Surrogate-model predictions

When N migration by the interstitial mechanism in ZrO2 (P21/c) (monoclinic, charge +5) is calculated with ML-r²SCAN, the migration barrier is 1.51 eV.
When a complex of La substituting for Ga and Sn substituting for Ga in wurtzite GaN is calculated with ML-estimated HSE, the complex binding energy for Fermi energy at the conduction band edge (positive means attraction) is 0 eV.
We ran ML-estimated HSE on migration of the Ge interstitial in tetragonal SnO<sub>2</sub> (#136) (rutile, +2 charge state) and found that its migration barrier is 0.95 eV.
We ran estimated HSE on a complex of Al substituting for Zr and K in an interstitial position in monoclinic ordered Hf<sub>0.5</sub>Zr<sub>0.5</sub>O<sub>2</sub> (#7) (an ordered alloy) and found that its complex binding energy for Al<sub>Zr</sub>[−] + K<sub>i</sub>[+] → (Al<sub>Zr</sub>-K<sub>i</sub>)[0] (positive means attraction) is 0.82 eV.
We ran surrogate HSE on a complex of Lu substituting for Hf and Lu substituting for Hf in orthorhombic HfO<sub>2</sub> (#29) (remark: shallow levels aren't counted) and found that its charge-state transition level (0/2−) referenced to the VBM is 1.01 eV.
We ran ML-predicted HSE on a complex of Fe substituting for Ti and Si substituting for O in tetragonal SrTiO<sub>3</sub> (remark: shallow levels aren't counted) and found that its charge-state transition level (7+/6+) referenced to the VBM is 0.38 eV.
We ran ML-estimated HSE on a complex of Ga substituting for Sc and W substituting for Sc in bixbyite Sc<sub>2</sub>O<sub>3</sub> and found that its complex binding energy for Ga<sub>Sc</sub>[0] + W<sub>Sc</sub>[0] → (Ga<sub>Sc</sub>-W<sub>Sc</sub>)[0] (positive means attraction) is 0.16 eV.
When a complex of Ba substituting for In and Ga substituting for In in bixbyite In<sub>2</sub>O<sub>3</sub> (#206) is calculated with ML-estimated HSE, the complex binding energy for Ba<sub>In</sub>[+] + Ga<sub>In</sub>[0] → (Ba<sub>In</sub>-Ga<sub>In</sub>)[+] (positive means attraction) is 0.72 eV.
When migration of the N<sub>Si</sub>–V<sub>Si</sub> pair in cubic SiC (#216) (3C, +2 charge state) is calculated with surrogate r²SCAN, the migration barrier is 6.62 eV.
When a complex of Be substituting for Al and Fe substituting for Al in alpha-Al<sub>2</sub>O<sub>3</sub> is calculated with ML-estimated HSE (remark: shallow levels aren't counted), the charge-state transition level (−/2−) referenced to the VBM is 4.77 eV.
We ran ML-predicted HSE on Ca on Al's site next to Nb on Al's site in wurtzite AlN (P63mc) and found that its complex binding energy for Fermi energy at the conduction band edge (positive means attraction) is -0.12 eV.
We ran ML-estimated HSE on a complex of Sn substituting for Ga and Y substituting for In in CuAu-I ordered In<sub>0.5</sub>Ga<sub>0.5</sub>As (#115) (an ordered alloy) and found that its complex binding energy for neutral pair from neutral constituents (positive means attraction) is -0.03 eV.
When In on Al's site next to Zr on La's site in rhombohedral LaAlO3 (R-3c) is calculated with ML-predicted HSE (remark: shallow levels aren't counted), the charge-state transition level (2+/+) referenced to the VBM is 0.15 eV.
When a complex of Ga substituting for Zn and Cr in an interstitial position in wurtzite ZnO (#186) is calculated with ML-HSE (remark: shallow levels aren't counted), the charge-state transition level (2+/+) referenced to the VBM is 1.77 eV.
When a complex of a substitutional Cl dopant and Cl in an interstitial position in diamond-cubic Ge is calculated with ML-estimated HSE, the complex binding energy for Cl<sub>Ge</sub>[+] + Cl<sub>i</sub>[+] → (Cl<sub>Ge</sub>-Cl<sub>i</sub>)[2+] (positive means attraction) is 1.49 eV.
When a complex of I substituting for F and O substituting for F in fluorite CaF<sub>2</sub> is calculated with ML-HSE (remark: shallow levels aren't counted), the charge-state transition level (+/0) referenced to the VBM is 3.31 eV.
When W migration by the vacancy mechanism in ZnS (F-43m) (zinc-blende, on Zn's site, paired with a vacancy of Zn, charge -1) is calculated with ML-estimated r²SCAN, the migration barrier is 1.79 eV.
When Cd on Sn's site next to interstitial Li in α-SnO (P4/nmm) is calculated with ML-predicted HSE, the complex binding energy for Cd<sub>Sn</sub>[2−] + Li<sub>i</sub>[+] → (Cd<sub>Sn</sub>-Li<sub>i</sub>)[−] (positive means attraction) is 0.7 eV.
We ran ML-predicted HSE on migration of the Pt interstitial in cubic BN (#216) (zinc-blende, neutral) and found that its migration barrier is 1.26 eV.
When a complex of Ga substituting for Y and Hf substituting for Y in cubic Y<sub>2</sub>O<sub>3</sub> is calculated with ML-HSE, the complex binding energy for Ga<sub>Y</sub>[2−] + Hf<sub>Y</sub>[0] → (Ga<sub>Y</sub>-Hf<sub>Y</sub>)[2−] (positive means attraction) is 0.41 eV.
When Ag on Si's site next to N on Si's site in diamond cubic Si (Fd-3m) is calculated with ML-predicted HSE, the complex binding energy for Ag<sub>Si</sub>[0] + N<sub>Si</sub>[0] → (Ag<sub>Si</sub>-N<sub>Si</sub>)[0] (positive means attraction) is 1.88 eV.
We ran surrogate r²SCAN on W migration by the interstitial mechanism in GaP (F-43m) (zinc-blende, charge +2) and found that its migration barrier is 1.48 eV.
When vacancy-assisted diffusion of substitutional I on Ti sites in hcp titanium is calculated with ML-predicted r²SCAN, the migration barrier is 0.88 eV.
We ran estimated HSE on a complex of C in an interstitial position and O in an interstitial position in zincblende ZnSe (remark: shallow levels aren't counted) and found that its charge-state transition level (2+/+) referenced to the VBM is 0.71 eV.